Q: What does ML-r2SCAN+rVV10 give for a-Si0.667N0.333:H (28 at.% H, 1.821 g/cc) (remark: a learned potential made the glass)?
A: The elastic modulus is 62 GPa.

Task: estimate the ML-r2SCAN, from the Fermi surface result for GaRh5V2 (Pbam, no. 55).
Answer: average plasma frequency ω_p 2.1 eV

Task: estimate the ML-r2SCAN+rVV10 result for Ga2Re(NH3)10Cl10 (C2/m).
Answer: predicted E_g 2.0 eV

Task: estimate the ML-r2SCAN+U result for IrNiO4 (P2/c, no. 13).
Answer: hole effective mass 2.9 mₑ